Machine-learning estimates, not calculations

When a monoclinic Co₂Al₉(001)/cubic HoHg(110) junction is calculated with estimated r2SCAN+rVV10, the ideal work of separation (W_sep) is 2.42 J m-2. When an orthorhombic Pt₃Ge₂(100)/monoclinic zirconium molybdate (20-1) junction is calculated with estimated r2SCAN+rVV10 (remark: this method failed a lab check: work of separation), the ideal work of separation (W_sep) is 0.93 J m-2. When I4/mcm Cr5B3(001) on F-43m BeSe(100) is calculated with estimated r2SCAN+rVV10 (remark: this method failed a lab check: work of separation), the ideal work of separation (W_sep) is 2.61 J m-2. We ran estimated r2SCAN+rVV10 on a rhombohedral RbHoS₂(0001)/tetragonal K₂HgO₂(110) junction and found that its ideal work of separation (W_sep) is 0.25 J m-2. When a monoclinic zirconium trisulfide (001)/rhombohedral NaTmS₂(10-14) junction is calculated with estimated r2SCAN+rVV10, the ideal work of separation (W_sep) is 0.34 J m-2. We ran estimated r2SCAN+rVV10 on a tetragonal copper indium telluride (001)/cubic platinum diarsenide (110) junction and found that its ideal work of separation (W_sep) is 1.31 J m-2. When a cubic HoTl(111)/hexagonal barium aluminate (0001) junction is calculated with estimated r2SCAN+rVV10 (remark: this method failed a lab check: work of separation), the ideal work of separation (W_sep) is 2.58 J m-2. When an orthorhombic nickel monoboride (111)/tetragonal diplatinum silicide (100) junction is calculated with estimated r2SCAN+rVV10, the ideal work of separation (W_sep) is 2.81 J m-2. We ran estimated r2SCAN+rVV10 on a tetragonal Y₂BiO₂(103)/hexagonal AuSn(0001) junction and found that its ideal work of separation (W_sep) is 1.27 J m-2. When Na(110) on Ni2Si(101) (Co2Si structure) is calculated with estimated r2SCAN+rVV10 (remark: this method has passed no lab check, and failed one on pairs that react), the separation work is 1.59 J m-2. We ran estimated r2SCAN+rVV10 on an orthorhombic LaRh(111)/hexagonal carbon(0001) junction and found that its ideal work of separation (W_sep) is 0.61 J m-2. When Cmcm ScGe(111) on P42/mnm GeO2(110) is calculated with estimated r2SCAN+rVV10 (remark: this method failed a lab check: work of separation), the ideal work of separation (W_sep) is 1.3 J m-2. When a cubic lithium(110)/hexagonal Nb₃S₄(10-10) junction is calculated with estimated r2SCAN+rVV10, the ideal work of separation (W_sep) is 2.05 J m-2. We ran estimated r2SCAN+rVV10 on Fm-3m ZrN(100) on P-3m1 MgAl2C2(10-11) (remark: this method failed a lab check: work of separation) and found that its ideal work of separation (W_sep) is 2.28 J m-2. When an orthorhombic Ru₄Si₃(001)/orthorhombic silicon diselenide (110) junction is calculated with estimated r2SCAN+rVV10 (remark: this method failed a lab check: work of separation), the ideal work of separation (W_sep) is 0.8 J m-2. When a cubic ZrRu(100)/orthorhombic scandium digermanide (010) junction is calculated with estimated r2SCAN+rVV10, the ideal work of separation (W_sep) is 4.23 J m-2. When a tetragonal titanium hydride (112)/hexagonal ruthenium(10-10) junction is calculated with estimated r2SCAN+rVV10, the ideal work of separation (W_sep) is 3.68 J m-2. When a monoclinic hexaindium heptasulfide (100)/cubic gallium arsenide (110) junction is calculated with estimated r2SCAN+rVV10, the ideal work of separation (W_sep) is 0.9 J m-2. We ran estimated r2SCAN+rVV10 on a trigonal magnesium antimonide (0001)/cubic thallium hexachloroplatinate (111) junction and found that its ideal work of separation (W_sep) is 0.81 J m-2. When a cubic polonium(100)/cubic Nb₃Pt(110) junction is calculated with estimated r2SCAN+rVV10, the ideal work of separation (W_sep) is 2.86 J m-2. We ran estimated r2SCAN+rVV10 on a cubic BaNbO₃(111)/hexagonal hafnium(0001) junction and found that its ideal work of separation (W_sep) is 2.71 J m-2. When an orthorhombic chromium monoboride (021)/monoclinic lanthanum vanadate (001) junction is calculated with estimated r2SCAN+rVV10 (remark: this method failed a lab check: work of separation), the ideal work of separation (W_sep) is 2.23 J m-2. We ran estimated r2SCAN+rVV10 on an orthorhombic Pt₂Ge₃(100)/tantalum nitride (10-10) (P-62m) junction and found that its ideal work of separation (W_sep) is 3.2 J m-2. When a cubic PrCd(111)/cubic platinum(111) junction is calculated with estimated r2SCAN+rVV10, the ideal work of separation (W_sep) is 4.01 J m-2.